A fitted model's guesses for real and hypothetical materials:

ML-r²SCAN gives HfBa₆O₈ [Fm3̄m] an estimated band gap of 2.93 eV.

ML-r²SCAN predicts that Ca2Sc4Ge2Pd [P-4n2] has an estimated band gap of 0.00 eV.